* tetragonal Ga15SiBi3SbP3Ir5 (I4mm, tetragonal): ML-DFT (r2SCAN) real dielectric function ε_1(633 nm) 6.1
* orthorhombic Nb6RuZn (Pmmm, orthorhombic): ML-DFT (r2SCAN) real dielectric function ε_1(633 nm) -10.5
* Ca2SiMoPd2Rh2 (C2/c): ML-DFT (r2SCAN) real dielectric function ε_1(633 nm) 1.8
* orthorhombic Ca2Ag5Ga5 (Pmmm, orthorhombic): ML-DFT (r2SCAN) real dielectric function ε_1(633 nm) -9.4
* tetragonal VCo3Al2 (P4/mmm, tetragonal): ML-DFT (r2SCAN) real dielectric function ε_1(633 nm) 9.0
* tetragonal CuBi2N (P4/mmm, tetragonal): ML-r2SCAN+rVV10 real dielectric function ε_1(633 nm) 0.5
* orthorhombic Y5Ge2Sb2 (Cmce, orthorhombic): ML-DFT (r2SCAN) real dielectric function ε_1(633 nm) 5.9
* triclinic Ca7Mg4Zn4In7Ga2 (P-1, triclinic): ML-DFT (r2SCAN) real dielectric function ε_1(633 nm) -9.6